Task: estimate the ML-r2SCAN meta-GGA result for ThHfTa<sub>2</sub>C<sub>4</sub> in R3m.
Answer: formation energy -0.65 eV per atom

Q: What does ML-r2SCAN+rVV10 give for cubic Ir(111) on trigonal Pr<sub>2</sub>O<sub>3</sub>(0001) (remark: this method failed a lab check)?
A: The separation work is 1.44 J/m².

Task: estimate the ML-HSE06 hybrid DFT result for Y<sub>3</sub>Ga<sub>5</sub>GeO<sub>14</sub> in P321.
Answer: optical dielectric constant 3.49

Q: What does ML-r2SCAN meta-GGA give for the (113) face of Sc<sub>2</sub>CuSi in P4/mmm?
A: The workfunction is 3.55 eV.